# Neural-network predictions for materials that may not exist

[ML-r²SCAN] Hf4CuSi4 on top of gallium nitride (000-1): areal energy density of the interface = 0.20 J m⁻²
[ML-r2SCAN+rVV10 with HSE06 band edges] Pm-3m BaSnO3(110) on P3221 SiO2(10-11), fit 2: E_v(BaSnO3) - E_v(SiO2) = 1.38 eV
[ML-r2SCAN+rVV10 with HSE06 band edges] C2/m TaAs2(20-1) on F-43m GaN(100) (remark: this method failed a lab check): Schottky barrier to the conduction band = 0.78 eV
[ML-r2SCAN with HSE06's shift] amorphous Ge7Se46Zn47 (remark: a learned potential made the glass; this method failed a lab check): predicted Tauc-plot optical bandgap = 1.74 eV